ML estimates

* Ba3MgSc2H14 in P6_3mc: ML-DFT (r2SCAN) estimated band gap 2.72 eV
* P dissolved in Ru at 650 K: ML-DFT (r2SCAN) free energy of segregation to grain boundaries -1.41 eV